Estimated by a model fitted to DFT

formula; method; remark; work of separation [J/m²]
CoO-terminated PtCoO2 (01−11)/Mo (110) interface; ML-predicted r2SCAN+rVV10; this method has passed no lab check, and failed one on pairs that react; 3.7